# A fitted model's guesses for real and hypothetical materials (not simulated directly)

We ran ML-RPBE on a (10$\bar{1}$1) slab of Mg$_{3}$In$_{2}$P$_{4}$Ir$_{9}$ (P$\bar{3}$m1) and found that its ΔE$_{ads}$(OOH) at the RPBE level is 2.90 eV.

When the LaSc$_{x}$In$_{1-x}$O$_{3}$ (x = 0.25)–CaZr$_{x}$Sn$_{1-x}$O$_{3}$ (x = 0.75) heterointerface on a (001) La$_{0.5}$Bi$_{0.5}$LuO$_{3}$ substrate is calculated with an ML model of a dielectric-dependent hybrid+SOC (remark: this method failed a lab check), the conduction band offset of CaZr$_{0.75}$Sn$_{0.25}$O$_{3}$ with respect to LaSc$_{0.25}$In$_{0.75}$O$_{3}$ is 0.11 eV.

We ran ML-r²SCAN+rVV10 on Sr$_{7}$Th$_{7}$Zn$_{3}$As$_{16}$ (P$\bar{1}$) and found that its m$_{e}$* is 0.53 m0.

When Ra3CaPtO6 (R-3c) (at 300 K) is calculated with ML-DFT (r2SCAN), the κ$_{L}$ (isotopically pure) is 4.7 W/mK.

When Hg0.5Zn0.5S/In0.3125Ga0.6875P on GaAs(001) is calculated with ML-HSE06+SOC (remark: this method failed a lab check), the valence band offset of Hg$_{0.5}$Zn$_{0.5}$S with respect to In$_{0.3125}$Ga$_{0.6875}$P is -0.56 eV.

We ran ML-DFT (r2SCAN) on the (100) surface of CoPdIn2 (P4/mmm) and found that its electron work function is 4.28 eV.

We ran ML-DFT (r2SCAN) on La$_{3}$Ga$_{4}$Pt$_{2}$ (P$\bar{3}$m1) and found that its formation energy per atom is -0.92 eV/atom.

We ran ML-r²SCAN+rVV10 on bismuth(0001)/PtCoO$_{2}$(01$\bar{1}$2) (delafossite type) (remark: this method failed a lab check) and found that its work of separation W$_{sep}$ is 0.93 J m⁻².

When the Al$_{0.625}$Ga$_{0.375}$As$_{0.3125}$P$_{0.6875}$–Al$_{0.5}$Ga$_{0.5}$As$_{0.6875}$Sb$_{0.3125}$ heterointerface on a (001) In$_{0.875}$Al$_{0.125}$As substrate is calculated with ML-HSE06+SOC (remark: this method failed a lab check), the conduction band offset of Al$_{0.5}$Ga$_{0.5}$As$_{0.6875}$Sb$_{0.3125}$ with respect to Al$_{0.625}$Ga$_{0.375}$As$_{0.3125}$P$_{0.6875}$ is 0.34 eV.

When non-crystalline Al$_{0.79}$La$_{0.14}$B$_{0.07}$O$_{1.39}$N$_{0.073}$ is calculated with ML-r²SCAN+rVV10 (remark: a learned potential made the glass), the density ρ is 3.69 g/cm³.

We ran ML-r²SCAN with HSE06's shift on amorphous Al58Ge29La13 oxide (remark: a learned potential made the glass; this method failed a lab check) and found that its estimated optical band gap (Tauc) is 5.36 eV.

We ran an ML model of a learned potential on amorphous Se71Ti29 oxynitride with 5% N and found that its density ρ is 3.86 g/cm³.

We ran ML-hybrid DFT (HSE06) on a (0001) slab of SiMg$_{4}$Pt$_{2}$Cl$_{13}$ (P3) (from the bulk band edges) and found that its VBM depth below vacuum is 6.93 eV.

When bilayer Ta$_{2}$AgS$_{4}$ is calculated with ML-r²SCAN+rVV10 (remark: this method failed a lab check), the ideal work of separation is 0.404 J m⁻².

We ran ML-HSE06+SOC on the In$_{0.125}$Ga$_{0.875}$As$_{0.6875}$Sb$_{0.3125}$–GaAs$_{1-x}$Sb$_{x}$ (x = 0.4375) heterointerface on a (110) Al$_{0.9375}$Ga$_{0.0625}$As substrate (remark: this method failed a lab check) and found that its conduction band offset of GaAs$_{0.5625}$Sb$_{0.4375}$ with respect to In$_{0.125}$Ga$_{0.875}$As$_{0.6875}$Sb$_{0.3125}$ is 0.11 eV.

We ran ML-DFT (r2SCAN) on a (100) slab of NiBeAs (F$\bar{4}$3m) and found that its E$_{surf}$ is 1.29 J m⁻².